Estimates, from a fitted model

Columns: ML-estimated H_V [GPa]; ML-estimated formation energy [eV per atom]; ML-estimated Debye temperature [kelvins]; ML-estimated thermal conductivity κ [W/(m K)]
Ta0.77Nb0.23C, 17 -0.74 620 48.5
Tl8Ge2Ga2Se8S, 1.1 -0.44 130 0.317
EuSmAgS3, 1.9 -1.85 240 1.13
FeMg, 2.3 0.06 400 24.6
Li0.9Cu2.1Mo7, 6.7 0.09 370 26.2
Nd2Mn2O7, 12 -2.88 520 3.96
GdCr2Si2, 6.5 -0.54 400 13.3
Co4SnO4, 7.5 -1.17 390 3.13
Ga12Se, 2.4 -0.14 260 23.0
Na3Sr2FeCo2F16, 2.6 -2.99 340 1.61
SmMnCuS3, 2.5 -1.41 280 1.10
Y5Lu3O12 [Ia-3d, cubic], 9 -3.93 440 8.2
Re0.56Mo0.44C, 23 -0.14 620 39.5
TaNbZrHfN4, 19 -1.59 530 18.1
NdCr2Si2, 6.4 -0.52 400 10.1
Ga2PdS4, 3.2 -0.83 260 5.3